Surrogate-model predictions

AlN, nickel-for-aluminum substitution complexed with a missing aluminum atom (NiAl–VAl) | ML-HSE06 | association energy (isolated defects minus complex) for neutral pair from neutral constituents: 0.66 eV
diamond cubic Si in Fd-3m, N on Si's site next to interstitial Na | ML-estimated HSE06 | association energy (isolated defects minus complex) for Fermi level at the valence band maximum: -0.16 eV
baddeleyite-type HfO$_{2}$, cadmium-for-hafnium substitution complexed with a titanium-for-hafnium substitution (CdHf–TiHf) | surrogate HSE06 | association energy (isolated defects minus complex) for Cd$_\text{Hf}$′ + Ti$_\text{Hf}^{×}$ -> (Cd$_\text{Hf}$–Ti$_\text{Hf}$)′: 0.3 eV
m-ZrO$_{2}$, carbon-for-oxygen substitution complexed with sodium at an interstitial site (C$_\text{O}$–Na$_\text{i}$) | ML-estimated HSE06 | association energy (isolated defects minus complex) for C$_\text{O}^{••••}$ + Na$_\text{i}^{•}$ -> (C$_\text{O}$–Na$_\text{i}$)$^{•••••}$: -0.27 eV
2H-WS$_{2}$, copper-for-tungsten substitution complexed with a zinc-for-tungsten substitution (CuW–ZnW) | estimated HSE06 | association energy (isolated defects minus complex) for Fermi level at the conduction band minimum: -1.6 eV
monoclinic HfZrO$_{4}$ in Pc, iron-for-zirconium substitution complexed with a tungsten-for-zirconium substitution (FeZr–WZr), long-range-ordered alloy | ML-estimated HSE06 | association energy (isolated defects minus complex) for Fe$_\text{Zr}$′′ + W$_\text{Zr}$′′ -> (Fe$_\text{Zr}$–W$_\text{Zr}$)′′′′: -0.25 eV
CuAu-I ordered InGaAs$_{2}$ in P-4m2, barium-for-gallium substitution complexed with oxygen at an interstitial site (Ba$_\text{Ga}$–O$_\text{i}$), long-range-ordered alloy | ML-estimated HSE06 | association energy (isolated defects minus complex) for Fermi level at the valence band maximum: 0.46 eV
bixbyite In$_{2}$O$_{3}$, sulfur-for-oxygen substitution complexed with nickel at an interstitial site (S$_\text{O}$–Ni$_\text{i}$) | ML-HSE06 | association energy (isolated defects minus complex) for S$_\text{O}^{×}$ + Ni$_\text{i}^{×}$ -> (S$_\text{O}$–Ni$_\text{i}$)$^{×}$: 0.29 eV
zinc-blende ZnSe in F-43m, C on Zn's site next to interstitial Fe | ML-HSE06 | association energy (isolated defects minus complex) for Fermi level at the conduction band minimum: 1.54 eV
quartz (SiO$_{2}$) in P3$_{2}$21, carbon-for-oxygen substitution complexed with an yttrium-for-silicon substitution (CO–YSi) | ML-estimated HSE06 | association energy (isolated defects minus complex) for C$_\text{O}^{×}$ + Y$_\text{Si}$′ -> (C$_\text{O}$–Y$_\text{Si}$)′: 0.04 eV
Si2N2O in Cmc21, F on N's site next to interstitial Fe | ML-estimated HSE06 | association energy (isolated defects minus complex) for F$_\text{N}$′ + Fe$_\text{i}^{×}$ -> (F$_\text{N}$–Fe$_\text{i}$)′: 1.95 eV
rhombohedral perovskite LaAlO$_{3}$, tungsten-for-lanthanum substitution complexed with copper at an interstitial site (W$_\text{La}$–Cu$_\text{i}$) | ML-estimated HSE06 | association energy (isolated defects minus complex) for Fermi level in the middle of the gap: 0.57 eV